Output of a DFT surrogate for possibly hypothetical materials.

Al on Sr's site in SrAl4S7 [Pmn21] was studied in ML-DD-RSH-CAM (remark: further charges may be stable), where its transition level above valence band (0/-1) equals 3.17 eV.
A Ti atom occupying a W lattice site (Ti_W) in niobium tungsten rhenium sulfide NbWReS6 [No. 11] was studied in ML-HSE (remark: further charges may be stable), where its transition level above valence band (0/-1) equals 0.15 eV.
Within ML-r²SCAN+rVV10 with HSE06 band edges, a S atom occupying a F lattice site (S_F) in zirconium beryllium fluoride ZrBeF6 [No. 13] (remark: further charges may be stable) is found to have a transition level above valence band (0/-1) of 5.45 eV.
Within ML-HSE, a Co atom occupying a Ca lattice site (Co_Ca) in Ca4P6O19 [No. 2] (remark: further charges may be stable) is found to have a transition level above valence band (0/-1) of 5.01 eV.
A Nb atom occupying an At lattice site (Nb_At) in FrAs4O6At [No. 191] was studied in ML-r²SCAN with HSE06 band edges (remark: further charges may be stable), where its transition level above valence band (0/-1) equals 2.33 eV.
O on P's site in GaAl4P5 [Imm2] was studied in ML-HSE (remark: further charges may be stable), where its transition level above valence band (0/-1) equals 1.79 eV.
A Ga atom occupying a Si lattice site (Ga_Si) in SiSeS [No. 14] was studied in ML-r²SCAN+rVV10 with HSE06 band edges (remark: further charges may be stable), where its transition level above valence band (0/-1) equals 1.02 eV.
Within ML-r²SCAN with HSE06 band edges, antisite Ba on the Y sublattice (Ba_Y) in BaY2Si3O10 [No. 11] (remark: further charges may be stable) is found to have a transition level above valence band (0/-1) of 1.55 eV.